formula & symmetry & system & method & remark & result \\
\hline
Ca2AcLaAg2Se6 & Pnma, No. 62 & - & ML-r²SCAN+rVV10 & - & bulk modulus K 55 GPa \\
CaPdIn4 & Cmcm & (100) surface & ML-RPBE & - & workfunction 3.9 eV \\
Tl3LaTe3 & P21/m & (001) surface & ML-r²SCAN+rVV10 & - & VBM depth below vacuum 4.5 eV \\
Si-terminated RuSi (111) with a Tl (0001) overlayer & - & - & ML-r²SCAN+rVV10 & this method failed a lab check & interface separation energy 1.5 J/m^2 \\
Lu4Fe6Mo2Os3Rh(11-2) surface & Cm, No. 8 & - & an ML model of the study of adsorption in HSE06 (starting from r²SCAN's structures) & - & OH adsorption energy (HSE06) -1.9 eV \\
ordered Zn0.2Hg0.8Te & I-4m2, No. 119 & - & ML-HSE06 & - & predicted electronic band gap 0.3 eV \\
ErZr2CCl4 & P4mm & - & ML-HSE06 & 4f levels left out & predicted electronic band gap 0.0 eV \\
Ca9Sn3N2 & P4/nmm & - & ML-PBEsol & - & modulus of elasticity in shear 33 GPa \\
a-Ge0.26Se0.18S0.56 & - & - & ML-r²SCAN+rVV10 & a learned potential made the glass & density ρ 2.9 g cm⁻³ \\
a-SiO2/(Li,W)Ox/a-HfO2 (Li:W = 50:50 in the interlayer) & - & - & ML-r²SCAN & a learned potential made the glass; this method failed a lab check; the HfO2 is largely crystalline & shift in threshold voltage -0.65 V \\
CdInPS & R3m, No. 160 & substitutional chlorine on the sulfur site (Cl(S)) & ML-r²SCAN+rVV10 with HSE06 band edges & further charges may be stable & trap level Et − Ev (-/0) 1.8 eV \\
C8H13ClN4O3(20-1) surface & C2, No. 5 & - & ML-r²SCAN+rVV10 & - & VBM depth below vacuum 6.0 eV \\